Approximate values: calculated results with some random noise added.

If you need the upper limit of the migration energy for three-dimensional diffusion for N$_\text{i}$ migration in aluminum oxide (C2/m, θ-phase, q = -3), approximate r2SCAN gives about 3.3 eV.
Approximate r²SCAN (VASP, on a learned potential's structure, cutoff ev: 450, grain ang: 15, mesh ang: 32, relaxed ang: 10) puts the average segregation energy per defect for the S-doped Cu Σ3(112) GB (substitution at the open site) at -0.3 eV.
For the migration energy (E$_m$) for three-dimensional transport for W$_\text{i}$ migration in scandia (Ia$\bar{3}$, bixbyite, q = +6) (remark: r2SCAN's barrier changed by -1.05 eV from the smaller supercell to the larger, so it may not be converged in the cell's size; In r2SCAN a form with the displaced host atom further from the guest, or the host further rearranged, lies up to 1.3 eV below the lowest compact form), the approximate r2SCAN value is 3.2 eV.
Based on approximate r2SCAN, the migration energy (E$_m$) for three-dimensional transport for Ni migration by the interstitial mechanism in LaAlO3 (R-3c, rhombohedral, charge +1, unpaired electrons: 1) is estimated at about 1.97 eV.
For a system consisting of a (10-11) grain boundary in Ru with B in hole 1, the approximate r²SCAN (Ansatz, relaxing) average segregation energy per defect is about -0.90 eV.
For the metastable charge-state transition level (2+/+) referenced to the VBM of a complex of sulfur on the phosphorus site and interstitial hydrogen in zinc-blende indium phosphide (F$\bar{4}$3m), approximate r2SCAN yields 0.9 eV.
Method: approximate HSE06; property: charge-state transition level (+/0) referenced to the VBM; structure: a complex of calcium on the lanthanum site and calcium on the lanthanum site in rhombohedral LAO (R$\bar{3}$c); value: about 0.12 eV.
Approximate r2SCAN | vacancy-mediated fluorine diffusion on the oxygen sublattice in gallium(III) oxide (C2/m, β-phase, q = +3) (remark: The guest and the vacancy have formal charges of one sign, so they may repel, and be kept together only by the definition) | energy barrier for migration along [0 1 0] | 0.92 eV
Property: work of separation W$_{sep}$; system: a cubic RuAl(100)/tetragonal Zr$_2$Si(001) junction; approximate r²SCAN+rVV10 value: about 6.62 J m⁻².
For a rhombohedral Bi$_2$Te$_3$(0001)/cubic GaN(110) junction, we find the approximate r²SCAN+rVV10 work of separation W$_{sep}$ to be about 0.13 J m⁻².
The approximate r2SCAN result for the unrelaxed work of adhesion of a largely disordered IrMg electrode on a-HfO$_2$, with 4.5 interfacial O atoms per nm² (remark: a learned potential made the glass) is 4.52 J m⁻².
If you need the charge-state transition level (2-/3-) under the CBM for a vacancy of La next to a vacancy of O in rhombohedral LaAlO3 (R-3c), approximate HSE06 gives about 0.66 eV.
At the approximate r2SCAN level, the vacancy formation energy (E$_{vf}$) for Co migration by the vacancy mechanism in Pt (Fm-3m, fcc, on Pt's site, paired with a vacancy of Pt) (remark: In r2SCAN the guest polarises the host, so that the supercell has 24 Bohr magnetons at the lowest form, and 20 at the saddle; The program warned of saddle_point at the lowest form or on the highest hop, so an electronic state may not be the lowest) is 0.76 eV.
